# Surrogate-model predictions for materials that may not exist

ML-r²SCAN run on Y4Co7Si6 [Im-3m] finished: bulk modulus K = 126 GPa
ML-r²SCAN run on Y2AlGa2 [Fdd2] finished: bulk modulus K = 76 GPa
ML-r²SCAN run on Zr2CrPt [P4/mmm] finished: bulk modulus K = 136 GPa
ML-r²SCAN run on KAlGeO4 [P63] finished: bulk modulus K = 56 GPa